{"compound": "NdTaO4", "space_group": "P21/c", "method": "ML-r2SCAN", "polaron binding energy for electrons [meV]": 226}